crystal  symmetry  method  remark  highest zone-center phonon frequency [cm-1]
HgGeSe3  C222_1  ML-r2SCAN+rVV10  without LO-TO splitting  303
Hf3ZrCo4Sb4  P-1  ML-r²SCAN  without LO-TO splitting  258
SrCrF4  I4/mcm  ML-r2SCAN+U  without LO-TO splitting  499
Sr4O4Se2S  Amm2  ML-r²SCAN  without LO-TO splitting  672